Estimated by a model fitted to DFT

crystal; theory; remark; work of separation [J/m²]
L12 Ni₃Si(100)/orthorhombic Bi₂SiO₅(100); ML-r²SCAN+rVV10; this method failed a lab check: work of separation; 2.08
fcc Pd(100)/tetragonal BaTiO₃(110); ML-r²SCAN+rVV10; this method failed a lab check: work of separation; 1.3
orthorhombic Nb₅B₆(010)/orthorhombic LiC(101); ML-r²SCAN+rVV10; this method failed a lab check: work of separation; 2.48
tetragonal SrHBr(001)/hexagonal MoSe₂(0001); ML-r²SCAN+rVV10; -; 0.22